Surrogate-model predictions

Formula; Symmetry; System; Functional; Result
crystalline InGaZnO4, with Ga and Zn ordered in rows; -; Ba on Ga's site next to Sn on Ga's site; estimated HSE06; neutral-state association energy 2.25 eV
monoclinic HfO2; -; interstitial N atom as a nearest neighbour of the Lu-on-Hf substitution; ML-HSE06; binding energy of the complex formed via Lu_Hf(-1) + N_i(0) → Lu_Hf–N_i(-1) 0.23 eV
wurtzite AlN; P63mc; Zn on Al's site next to interstitial N; estimated HSE06; association energy for Zn_Al(0) + N_i(+1) → Zn_Al–N_i(+1) 1.41 eV
Si (elemental silicon); -; O interstitial paired with a vanadium interstitial; ML-hybrid DFT (HSE06); pairing energy (energy released on pairing) for neutral pair from neutral constituents 0.66 eV